At the ML-r2SCAN meta-GGA level, Sr2Mg6HgS9 [P3m1] shows a phonon free energy at 200 K of 19.4 meV per atom.